Estimated by a model fitted to DFT

- Pnma Co2Si(100) on P4/mbm Nb3Si2(100): ML-r2SCAN+rVV10 interfacial work of separation 6.1 J/m^2
- rhombohedral PdCoO₂(0001)/cubic BeS(110): ML-r2SCAN+rVV10 (remark: this method failed a lab check: work of separation) interfacial work of separation 2.2 J/m^2
- bcc Cr(100)/bcc Cs(110): ML-r2SCAN+rVV10 interfacial work of separation 0.6 J/m^2
- tetragonal Ga₂Te₅(121)/cubic InAs(100): ML-r2SCAN+rVV10 interfacial work of separation 0.7 J/m^2
- Pnma SrSnO3(010) on P42/ncm AuBr(001): ML-r2SCAN+rVV10 interfacial work of separation 0.4 J/m^2
- I4/mmm Pt2Si(112) on P213 PtAl(110): ML-r2SCAN+rVV10 interfacial work of separation 3.2 J/m^2
- P63/mmc Ta2GaC(0001) on Pm-3m TiTc(111): ML-r2SCAN+rVV10 interfacial work of separation 4.9 J/m^2
- cubic GaSb(100)/cubic BeSe(110): ML-r2SCAN+rVV10 interfacial work of separation 0.3 J/m^2
- orthorhombic ScGe₂(010)/tetragonal NiF₂(100): ML-r2SCAN+rVV10 (remark: this method failed a lab check: work of separation) interfacial work of separation 1 J/m^2
- tetragonal BaNb₄O₆(100)/tetragonal Sn(101): ML-r2SCAN+rVV10 interfacial work of separation 1.6 J/m^2
- Ca-terminated orthorhombic perovskite-structured CaTiO₃(010)–Ru(0001) interface: ML-r2SCAN+rVV10 (remark: this method failed a lab check: a work of adhesion's change between two substrates) interfacial work of separation 1.1 J/m^2
- cubic TiIr₃(110)/zircon-type HfSiO₄(101): ML-r2SCAN+rVV10 (remark: this method failed a lab check: work of separation) interfacial work of separation 1.6 J/m^2
- Pnnm InS(010) on P-3m1 Nd2O2S(0001): ML-r2SCAN+rVV10 interfacial work of separation 0.8 J/m^2
- tetragonal Ba₂SnO₄(001)/hexagonal WSe₂(0001): ML-r2SCAN+rVV10 interfacial work of separation 0.4 J/m^2
- Pm-3m TbZn(110) on C2/m CuAl(11-2): ML-r2SCAN+rVV10 interfacial work of separation 2.5 J/m^2
- cubic Ti₂C(100)/hexagonal Na₃As(0001): ML-r2SCAN+rVV10 (remark: this method failed a lab check: work of separation) interfacial work of separation 1.2 J/m^2
- Pm-3m MgPd(100) on Fm-3m CaTe(100): ML-r2SCAN+rVV10 (remark: this method failed a lab check: work of separation) interfacial work of separation 1.5 J/m^2
- tetragonal GeO₂(101)/monoclinic La₂Si₂O₇(001): ML-r2SCAN+rVV10 interfacial work of separation 1.7 J/m^2
- fcc Al(111)/monoclinic BiVO₄(11-1): ML-r2SCAN+rVV10 (remark: this method failed a lab check: work of separation) interfacial work of separation 1.2 J/m^2
- orthorhombic CoGe₂(201)/rhombohedral KYS₂(10-14): ML-r2SCAN+rVV10 (remark: this method failed a lab check: work of separation) interfacial work of separation 0.6 J/m^2
- trigonal Ti₂O(01-11)/hexagonal BaNiO₃(10-10): ML-r2SCAN+rVV10 (remark: this method failed a lab check: work of separation) interfacial work of separation 3.6 J/m^2
- orthorhombic Bi₂GeO₅(100)/tetragonal WO₃(001): ML-r2SCAN+rVV10 interfacial work of separation 1 J/m^2
- Pnma CoB(001) on Cmcm ScGe(001): ML-r2SCAN+rVV10 interfacial work of separation 3.4 J/m^2
- P63/mmc SrAgP(10-14) on Fm-3m KCl(100): ML-r2SCAN+rVV10 interfacial work of separation 0.4 J/m^2
- hexagonal Tc(10-11)/chalcopyrite AgAlTe₂(103): ML-r2SCAN+rVV10 (remark: this method failed a lab check: work of separation) interfacial work of separation 2.4 J/m^2
- Pm-3m TbHg(111) on Fm-3m Co(111): ML-r2SCAN+rVV10 interfacial work of separation 3.1 J/m^2
- TiSi₂(010) [Cmcm]/hexagonal MnSb(10-10): ML-r2SCAN+rVV10 interfacial work of separation 2.1 J/m^2
- Pm-3m YAg(111) on Pbcn CaNb2O6(100): ML-r2SCAN+rVV10 (remark: this method failed a lab check: work of separation) interfacial work of separation 2.1 J/m^2
- Im-3m Li(110) on Cmc21 Zn2PN3(100): ML-r2SCAN+rVV10 (remark: this method failed a lab check: work of separation) interfacial work of separation 1.6 J/m^2
- half-Heusler VFeSb(110)/perovskite YScO₃(001): ML-r2SCAN+rVV10 interfacial work of separation 2.4 J/m^2
- orthorhombic HfGeTe₄(010)/tetragonal BaSrTi₂O₆(100) [perovskite (110)]: ML-r2SCAN+rVV10 interfacial work of separation 0.3 J/m^2
- L21 Co₂FeAl(110)/β-PbF₂(110): ML-r2SCAN+rVV10 (remark: this method failed a lab check: work of separation) interfacial work of separation 1.1 J/m^2